Estimates only: a machine-learned model predicted what each named method would give, and no value below is a calculation or measurement. Some random noise has been added.

Entry for substitutional Zn at the VSi2/SiGe(001) interface (remark: an idealized interface): ML-r2SCAN bulk-to-interface transfer energy (dopant energy at the best interface site minus that in the semiconductor) = -0.6 eV.
Next is La on the Si sublattice immediately neighbouring Ag occupying one Si site in SiGe (F-43m), where ML-HSE06 puts the binding energy (drop in energy from two distant neutral defects to one neutral pair) at about 0.9 eV.
For the pair dissociation energy (energy needed to split the neutral pair into isolated neutral defects) for Bi on the O sublattice next to N at a site normally held by O in cuprite Cu2O, the ML-HSE06 value is 0.25 eV.
Entry for the Cl interstitial at the interface of ScAl3 on Si(110) (remark: an idealized interface): ML-r2SCAN segregation energy (negative when the best interface site is more stable than a site inside the semiconductor) = -3.9 eV.
According to ML-r2SCAN, the relaxed adhesion energy (work per area to split the interface, minimized over which surface keeps the impurity) for the Ta(110)/MoN(10-10) (δ-MoN structure) stack with N at a dose of 4.7e14 cm^-2 between the layers (remark: not checked against measurements) equals 1.7 J/m2.
Estimated pair stabilization energy (energy saved by combining two neutral defects into a neutral complex) for the nearest-neighbour configuration of the Pd_Ga substitutional defect and Nb substituting for Ga in zinc-blende GaAs (ML-HSE06): 1.03 eV.
Entry for the nearest-neighbour pair of a single Pt atom replacing Ge and the H_i defect in germanium: ML-HSE06 binding energy (drop in energy from two distant neutral defects to one neutral pair) = about 1.4 eV.
Here the pairing energy (isolated neutral defects minus neutral pair, positive if bound) for the 1NN complex of Cr at an interstitial site with the Sc_i defect in Si (Fd-3m) is given by ML-HSE06 as 0.7 eV.
We consider an interface holding H at 13.4 atoms per nm² between Pt(001) and GaPO4(01-12) (berlinite structure) (remark: this method failed a lab check: a work of adhesion's change between two substrates), for which the ML-r2SCAN+rVV10 relaxed interfacial work of separation is 0.5 J/m2.
The ML-r2SCAN data give the segregation energy (dopant energy at the best interface site minus that inside the semiconductor) for Hf at an interstitial site at the buried interface of Au-covered Si(111) (remark: an idealized interface) as about -3.3 eV.
Within the ML-r2SCAN approximation, the work of separation for rock salt-type MgO(001) coated with Cu3Au(111), with 9.8 Ti atoms per square nanometre at the boundary (remark: not checked against measurements) takes the value 1.7 J/m2.
